# Properties predicted by machine learning for real and hypothetical materials

When cubic ScPd3(100) on tetragonal AgYTe2(100) is calculated with ML-r²SCAN+rVV10 (remark: this method failed a lab check), the work of separation (WoS) is 1.88 J/m².